These calculated values have been blurred a little, so none is exact

{"compound": "alpha-Al2O3", "space_group": "R-3c", "system": "Ga on the Al site paired with a Zr atom occupying an Al site", "method": "approximate HSE06", "remark": "some electrons of Ga_Al–Zr_Al(-2) may be the host's own", "location of ε(-1/-2) above the valence band edge [eV]": 7.85}
{"compound": "monoclinic HfO2", "system": "complex of a Mg_Hf substitution and a missing oxygen atom", "method": "approximate HSE06", "remark": "at or just beyond a band edge in HSE06", "transition level for -2/-3 relative to the VBM [eV]": 5.39}
{"compound": "diamond cubic Si", "system": "S substituting for Si paired with a single S atom replacing Si at nearest-neighbour distance", "method": "approximate HSE06", "ε(+2/+1) above the valence band maximum [eV]": 0.2}
{"compound": "4H-SiC", "system": "C_Si-N_C complex", "method": "approximate HSE06", "0/-1 charge-state transition energy above the VBM [eV]": 3.13}